Machine-learning estimates, not calculations

We ran ML-predicted r2SCAN+rVV10 on a SrO(100) [Fm3̄m]/LaNbO₄(010) [C2/c] junction and found that its work of separation per unit area is 0.67 J/m2.

When I4/mmm TiAl3(001) on F-43m AlP(100) is calculated with ML-predicted r2SCAN+rVV10 (remark: this method failed a lab check: work of separation), the work of separation per unit area is 2.75 J/m2.

When a Ti₃Se₄(112̄0) [P6₃/m]/Sb₂Te₃(0001) [R3̄m] junction is calculated with ML-predicted r2SCAN+rVV10 (remark: this method failed a lab check: work of separation), the work of separation per unit area is 0.2 J/m2.

We ran ML-predicted r2SCAN+rVV10 on a NaCl(100) [Fm3̄m]/Pb₂ZrTiO₆(100) [I4mm] [perovskite (110)] junction and found that its work of separation per unit area is 0.62 J/m2.

We ran ML-predicted r2SCAN+rVV10 on Pm-3m ZrRh3(111) on Pm-3m YbPd(111) and found that its work of separation per unit area is 3.14 J/m2.

When a FeNi₃(100) [Pm3̄m]/YSb(100) [Fm3̄m] junction is calculated with ML-predicted r2SCAN+rVV10, the work of separation per unit area is 2.43 J/m2.

When a TaO₂(100) [P4₂/mnm]/MgTiO₃(011̄2) [R3̄] junction is calculated with ML-predicted r2SCAN+rVV10 (remark: this method failed a lab check: work of separation), the work of separation per unit area is 2.36 J/m2.

When a ScPtSb(110) [F4̄3m]/MgBe₂N₂(0001) [P3̄m1] junction is calculated with ML-predicted r2SCAN+rVV10, the work of separation per unit area is 0.65 J/m2.

We ran ML-predicted r2SCAN+rVV10 on Pm-3m ScAl3(100) on P4/mmm NbRu(110) and found that its work of separation per unit area is 4.01 J/m2.

We ran ML-predicted r2SCAN+rVV10 on I4/mcm Ta5Si3(101) on Pmmn Cu3Sn(100) and found that its work of separation per unit area is 3.15 J/m2.

We ran ML-predicted r2SCAN+rVV10 on Pm-3m SrTiO3(100) on I-42d MgGeP2(100) and found that its work of separation per unit area is 0.86 J/m2.

We ran ML-predicted r2SCAN+rVV10 on a SrSn₂As₂(0001) [R3̄m]/Ir(100) [Fm3̄m] junction and found that its work of separation per unit area is 2.46 J/m2.

When a Cs(111) [Im3̄m]/NbN(101̄0) [P6̄m2] junction is calculated with ML-predicted r2SCAN+rVV10, the work of separation per unit area is 1.02 J/m2.

We ran ML-predicted r2SCAN+rVV10 on I4/mmm Pt2Si(100) on R-3m PtCoO2(01-12) and found that its work of separation per unit area is 2.07 J/m2.

When an Ag(100) [Fm3̄m]/Cu₂GeTe₃(010) [Imm2] junction is calculated with ML-predicted r2SCAN+rVV10, the work of separation per unit area is 0.98 J/m2.

When an In(001) [I4/mmm]/VTc(110) [Pm3̄m] junction is calculated with ML-predicted r2SCAN+rVV10, the work of separation per unit area is 2.91 J/m2.

When a Sr₄P₂O(110) [I4/mmm]/Bi₂O₂Se(112) [I4/mmm] junction is calculated with ML-predicted r2SCAN+rVV10, the work of separation per unit area is 1.09 J/m2.

We ran ML-predicted r2SCAN+rVV10 on an Ir₃Si(101) [I4/mcm]/TiSe₂(0001) [P3̄m1] junction and found that its work of separation per unit area is 1.35 J/m2.

We ran ML-predicted r2SCAN+rVV10 on an AuSn(101̄1) [P6₃/mmc]/CaMg₂Sb₂(0001) [P3̄m1] junction (remark: this method failed a lab check: work of separation) and found that its work of separation per unit area is 1.23 J/m2.

We ran ML-predicted r2SCAN+rVV10 on a MgPd(100) [Pm3̄m]/Zr₅Te₄(110) [I4/m] junction and found that its work of separation per unit area is 1.93 J/m2.

When an Yb(110) [Fm3̄m]/Re(101̄0) [P6₃/mmc] junction is calculated with ML-predicted r2SCAN+rVV10, the work of separation per unit area is 2.74 J/m2.

When an Al(110) [Fm3̄m]/CaIn₂P₂(0001) [P6₃/mmc] junction is calculated with ML-predicted r2SCAN+rVV10 (remark: this method failed a lab check: work of separation), the work of separation per unit area is 1.58 J/m2.

We ran ML-predicted r2SCAN+rVV10 on a Ti₃AlN(110) [Pm3̄m]/TmIn₃(111) [Pm3̄m] junction and found that its work of separation per unit area is 3.03 J/m2.

When Pm-3m Ti3InN(100) on F-43m SiC(110) is calculated with ML-predicted r2SCAN+rVV10 (remark: this method failed a lab check: work of separation), the work of separation per unit area is 3.89 J/m2.

We ran ML-predicted r2SCAN+rVV10 on P63/mmc PdTe(0001) on Pm-3m Ni3Ge(100) and found that its work of separation per unit area is 3.28 J/m2.

We ran ML-predicted r2SCAN+rVV10 on a HoHg(100) [Pm3̄m]/CaMoO₄(001) [I4₁/a] junction (remark: this method failed a lab check: work of separation) and found that its work of separation per unit area is 2.76 J/m2.

When a RuAl(111) [Pm3̄m]/TiGe₂(010) [Fddd] junction is calculated with ML-predicted r2SCAN+rVV10, the work of separation per unit area is 4.16 J/m2.

When Al(001) on a N-terminated Ta₂N(0001) substrate is calculated with ML-predicted r2SCAN+rVV10 (remark: this method has passed no lab check, and failed one on pairs that react), the interface separation energy is 2.28 J/m2.

When a WB(001) [I4₁/amd]/Al₂O₃(011̄2) [R3̄c] junction is calculated with ML-predicted r2SCAN+rVV10 (remark: this method failed a lab check: work of separation), the work of separation per unit area is 1.56 J/m2.

When Ni(111) on a Ca-terminated CaTiO₃(010) substrate is calculated with ML-predicted r2SCAN+rVV10 (remark: this method failed a lab check: a work of adhesion's change between two substrates), the interface separation energy is 1.19 J/m2.

When a Ni₃Si(111) [Pm3̄m]/YSi(010) [Cmcm] junction is calculated with ML-predicted r2SCAN+rVV10, the work of separation per unit area is 2.77 J/m2.

When a PtCoO₂(011̄2) [R3̄m]/Y₂C(0001) [R3̄m] junction is calculated with ML-predicted r2SCAN+rVV10, the work of separation per unit area is 3.98 J/m2.